amorphous In50Nb38Ga12 oxide
functional: ML-r2SCAN+rVV10
remark: a learned potential made the glass
mass per unit volume: 5.79 g/cm³

amorphous In66Ga21Mg13 oxide
functional: ML-r2SCAN+rVV10
remark: a learned potential made the glass
mass per unit volume: 6.22 g/cm³